Values estimated by a neural network for materials that may not exist (not calculations):

Formula	Space group	Method	Smallest intraband plasma frequency [eV]
SrTa₂Rh₃	P2₁/m, #11	ML-r²SCAN	1.92